Provenance: each value below was estimated by a machine-learned model emulating the named method, and none was calculated or measured. Some random noise has been added.

Density functional theory with ML-predicted HSE06 puts the neutral complex binding energy for the nearest-neighbour pair of Co at an interstitial site and substitutional Mo on the Sc site in bixbyite Sc2O3 at 1.7 eV.
In the ML-predicted r2SCAN description of an interface between YRh and Si(111) containing N on a host lattice site (remark: an idealized interface), the segregation energy (energy change on moving the dopant from inside the semiconductor to its most stable interface site) is -2.3 eV.
Entry for the vacancy-centred Te3V cluster in germanium with Nb at an interstitial site attached (remark: all defects neutral): ML-predicted HSE06 stepwise interstitial binding energy = 1.48 eV.
In ML-predicted HSE06, the pairwise binding energy associated with an extra Cr atom between lattice sites and Ca on the Ge sublattice in adjacent positions in the germanium lattice (remark: all defects neutral) is 2.18 eV.
The ML-predicted r2SCAN relaxed work of separation (impurity left on the energetically preferred surface) for the Sc(0001)/VB(101) (CrB structure) junction incorporating 1/4 ML of B (remark: not checked against measurements) is about 4.1 J/m2.
Density functional theory with ML-predicted r2SCAN puts the interface segregation energy (lowest-energy interface site minus semiconductor bulk site) for an interface between Rh and Si(001) containing an extra vanadium atom between lattice sites (remark: an idealized interface) at about -2.4 eV.
With exchange and correlation described by ML-predicted r2SCAN+rVV10, the relaxed work of separation for Al3Sc(111) on fluorite-type CaF2(111) with B impurities at 9.0e14 cm⁻² between them (remark: this method failed a lab check: a work of adhesion's change between two substrates) is 0.5 J/m2.
Applied to interstitial N directly beside Sb on the Te sublattice in zinc-blende ZnTe, ML-predicted HSE06 gives the binding energy (neutral pair relative to its separate neutral parts, positive if bound) as 1.5 eV.
With the ML-predicted r2SCAN functional, the relaxed work of adhesion for the Bi(0001)/ZrO2(-111) (baddeleyite structure) interface with 3.8 atoms/nm² of S (remark: not checked against measurements) works out to 0.2 J/m².
When an extra H atom between lattice sites adjacent to vanadium substituting for Zr in monoclinic ZrO2 is treated with ML-predicted HSE06, the neutral-pair binding energy is 1.8 eV.
Our ML-predicted HSE06 estimate of the pair binding energy (neutral charge states, negative if unbound) for a complex of an interstitial Au atom and an extra Sc atom between lattice sites at nearest-neighbour separation in silicon is 1.65 eV.
If you need the relaxed separation work (lower of the values for leaving the impurity on the film or on the substrate) for the Ni(111)-on-rock salt-type TaN(001) interface carrying H impurities at 4.2e14 cm⁻² (remark: not checked against measurements), ML-predicted r2SCAN gives 3.0 J/m2.
Modelling the Pb(111)/RuB2(110) (ruthenium diboride structure) junction incorporating H impurities at 1.0e15 cm⁻² (remark: this method has passed no lab check, and failed one on pairs that react) with ML-predicted r2SCAN+rVV10, one finds that the work of separation after relaxation is 0.70 J/m2.
In the ML-predicted r2SCAN description of the Co interstitial where NiAl meets Ge(110) (remark: an idealized interface), the energy of segregation (dopant at the optimal interface site minus dopant in the semiconductor) is -2.2 eV.
ML-predicted r2SCAN puts the segregation energy for the Pt interstitial located at the Si(111)/BaGe boundary (remark: an idealized interface) at -1.6 eV.
Evaluating the solute segregation energy (energy with the dopant at its preferred interface site less that with it in the semiconductor) for a single Zr interstitial at the junction of PdH and Si(111) (remark: an idealized interface) with ML-predicted r2SCAN gives -3.3 eV.
ML-predicted HSE06 puts the interstitial trapping energy (energy before capture minus energy after, neutral charge states throughout) for a complex of one vacancy and two As on adjoining lattice sites in germanium with an extra Al atom between lattice sites attached at 4.4 eV.
